# ML estimates for real and hypothetical materials

## Zr₃Pt₁₀Au₂ (P3m1)
ML-r2SCAN results
R at the reflectance dip: 53.5 %

## ordered Sr₀.₅Ca₀.₅Ga₂ (Immm)
ML-r2SCAN results
R at the reflectance dip: 35.5 %

## La₁₀Th₄Mg₃Mn₃C₉ (P6₃/mmc)
ML-r2SCAN results
R at the reflectance dip: 40.6 %

## Ta₂Pd₃ZnSi₄ (P4̄m2)
ML-r2SCAN results
R at the reflectance dip: 48.6 %

## C2TiSe4 (P-42m)
ML-r2SCAN+rVV10 results
R at the reflectance dip: 24.5 %

## Co6Ir (C2/c)
ML-r2SCAN results
R at the reflectance dip: 58.3 %

## LaPtTe₂ (I4̄m2)
ML-r2SCAN results
R at the reflectance dip: 33.3 %

## YHfPd₄Mg₂ (R3̄m)
ML-r2SCAN results
R at the reflectance dip: 33.8 %